Surrogate-model predictions

With ML-estimated r²SCAN+rVV10, we obtain for wurtzite-structured ZnO(11−20) covered by Pb(001) (remark: this method failed a lab check: a work of adhesion's change between two substrates) a work of separation of 0.6 J/m². Calculations on P213 PdGa(110) on Pm-3m TlBr(110) with ML-estimated r²SCAN+rVV10 (remark: this method failed a lab check: work of separation) yield a work of separation of 0.9 J/m². Calculations on an ErSb(100)/Ni3Se2(11-20) stack with ML-estimated r²SCAN+rVV10 yield a work of separation of 2 J/m². Calculations on a SmRh(100)/V3Sb(111) stack with ML-estimated r²SCAN+rVV10 yield a work of separation of 4.3 J/m².